an ML model of a dielectric-dependent hybrid + SOC predicts that the β-AlGa0.75In0.25O3–β-Ga2O3 heterointerface, (010) orientation, at the in-plane lattice constant of β-Al1.5Ga0.5O3 (remark: this method failed a lab check) has a valence band discontinuity ΔE_v (positive if higher in β-AlIn0.25Ga0.75O3) of -0.03 eV. an ML model of a dielectric-dependent hybrid + SOC predicts that the Y0.5La0.5GaO3–BiGaO3 heterointerface, (001) orientation, at the in-plane lattice constant of LaAl0.75Ga0.25O3 (remark: this method failed a lab check) has a valence band discontinuity ΔE_v (positive if higher in La0.5Y0.5GaO3) of -1.27 eV. an ML model of a dielectric-dependent hybrid + SOC gives the KNb0.75Ta0.25O3–PbHfO3 heterointerface, (001) orientation, at the in-plane lattice constant of SrZr0.75Ti0.25O3 (remark: this method failed a lab check) a valence band discontinuity ΔE_v (positive if higher in KTa0.25Nb0.75O3) of -0.65 eV. an ML model of a dielectric-dependent hybrid + SOC predicts that the BaZrO3–SrTiO3 heterointerface, (001) orientation, at the in-plane lattice constant of KTaO3 (remark: this method failed a lab check) has a valence band discontinuity ΔE_v (positive if higher in BaZrO3) of -0.61 eV. an ML model of a dielectric-dependent hybrid + SOC gives La0.5Bi0.5Ga0.5Y0.5O3/KNbO3 on NdScO3(001) (remark: this method failed a lab check) a valence band discontinuity ΔE_v (positive if higher in La0.5Bi0.5Ga0.5Y0.5O3) of 0.67 eV. an ML model of a dielectric-dependent hybrid + SOC gives the β-Ga1.25Al0.75O3–β-In0.5Al1.5O3 heterointerface, (010) orientation, at the in-plane lattice constant of β-Lu2O3 (remark: this method failed a lab check) a valence band discontinuity ΔE_v (positive if higher in β-Al0.75Ga1.25O3) of 0.30 eV. an ML model of a dielectric-dependent hybrid + SOC predicts that the β-Ga1.5Al0.5O3–β-Ga1.5In0.5O3 heterointerface, (010) orientation, at the in-plane lattice constant of β-Al0.5In0.25Ga1.25O3 (remark: this method failed a lab check) has a valence band discontinuity ΔE_v (positive if higher in β-Al0.5Ga1.5O3) of 0.03 eV. an ML model of a dielectric-dependent hybrid + SOC gives the PbHfO3–SrSn0.25Hf0.75O3 heterointerface, (001) orientation, at the in-plane lattice constant of SrTiO3 (remark: this method failed a lab check) a valence band discontinuity ΔE_v (positive if higher in PbHfO3) of 1.41 eV.